Machine-learned estimates follow: all values approximate what the named method would give, and none is a calculation or measurement. Some random noise has been added.

For SiGe, ordered as zinc blende (the real alloy is random) containing an extra Pt atom between lattice sites and substitutional Zr on the Ge site as nearest neighbours (remark: all defects neutral), the ML-HSE06 defect-pair binding energy is 3.18 eV.
For the complex formed when the vanadium interstitial joins a monovacancy with one Be substituted in its first shell in silicon, the sequential binding energy (energy with which the preformed neutral cluster holds one further neutral interstitial) expected from ML-HSE06 is 2.6 eV.
This section concerns the nearest-neighbour configuration of an interstitial O atom and interstitial Li in SiGe, whose pairing energy (isolated neutral defects minus neutral pair, positive if bound) in ML-HSE06 is 1.03 eV.
Q: What is the ML-HSE06 binding energy (separated minus paired, all defects neutral) for the first-neighbour pair formed by a single Se atom replacing Si and one vanadium atom in an interstitial position in silicon? A: 0.92 eV.
Next is Fe at an interstitial site attached to a vacancy decorated with two In on adjacent substitutional sites in silicon (remark: all defects neutral), where ML-HSE06 puts the binding energy of the added interstitial at 2.1 eV.
The short answer is that the ML-HSE06 binding energy (energy released when two neutral defects form a neutral pair) for one S atom in an interstitial position in the first coordination shell of the Na-on-Ge substitution in SiGe, ordered as zinc blende (the real alloy is random) is about 3.03 eV.
If ML-HSE06 is used for the Cd-on-Ge substitution in the first coordination shell of a single Al atom replacing Ge in SiGe, ordered as zinc blende (the real alloy is random), the resulting neutral-pair binding energy (positive when the pair is more stable than its separate neutral parts) is 0.40 eV.
Checked the ML-HSE06 binding energy (drop in energy from two distant neutral defects to one neutral pair) for a defect pair in SiGe, ordered as zinc blende (the real alloy is random) with a single Mn interstitial next to W on the Ge sublattice and got 2.16 eV.
